Al₃MnC₃ (space group R3m) was studied in ML-r²SCAN, where its phonon-limited resistivity at 300 K equals 61 μΩ cm.

The (11-20) surface of LiAlMo4O8 (space group P63mc) (from the bulk band edges) was studied in ML-r²SCAN, where its ionization energy equals 5.1 eV.

Within ML-r²SCAN, MnAl2P (space group Pmma) is found to have an energy of formation of -0.3 eV/atom.

A neutral Ge vacancy in Sn3GeF8 (space group Immm) (Ge-rich) was studied in ML-r²SCAN, where its defect formation energy equals 2.3 eV.

Sn₃GeSe₄ (space group Pm) was studied in ML-r2SCAN+rVV10, where its shear modulus equals 20 GPa.

Within ML-r²SCAN, amorphous 49Bi₂O₃–47.1Ta₂O₅–3.9GeO₂ (mol%) (remark: a learned potential made the glass) is found to have a static dielectric constant of 25.

Within ML-r²SCAN, YLa₆AsO₁₄ (space group I4₁/amd) (temperature: 300) is found to have a mean lattice thermal conductivity with one isotope of each element at 300 K by the Boltzmann equation in r2SCAN of 3 W/(m K).

Within ML-PBEsol, TbPt2Sn (space group P63/mmc) (remark: 4f levels left out) is found to have a predicted band gap of 0.0 eV.

Within ML-r²SCAN, Ta₃Al₄Li₈SbO₂₀ (space group P2₁/m) is found to have an electronic permittivity of 3.6.

Within ML-r2SCAN+rVV10 with HSE06 band edges, CdO(100) covered by Ni₂Ge(001), lattice match 2 (remark: this method failed a lab check) is found to have an electron barrier of -0.9 eV.

Within ML-r2SCAN+rVV10 with HSE06 band edges, hexagonal MoTe₂(0001) covered by SrMoO₄(001), lattice match 2 is found to have a valence offset (film less substrate) of -3.1 eV.

Within ML-r²SCAN, InGaAs₂(001) contacted by ZrRu₂ is found to have an interface energy of 0.3 J/m².

Within ML-r2SCAN with HSE06 band edges, a carbon dopant on an oxygen site (C_O) in In₂O₃ (space group R3̄c) (defect formation energy minimized over growth conditions) (remark: further charges may be stable) is found to have a formation energy with Fermi level in mid gap of 2.7 eV.

Bi₂Ir₂O₇(111)/AgTaF₆(102) was studied in ML-r2SCAN+rVV10 (remark: this method failed a lab check), where its work of separation equals 1.1 J/m².

Within ML-r²SCAN, Ga₂InTb₅ (space group I4/mcm) is found to have an energy of formation of -0.6 eV/atom.

Within ML-r²SCAN, the AuRbGe₂Cl₆ (2 0 1) surface (space group Pa3̄) is found to have an ionization energy of 7.0 eV.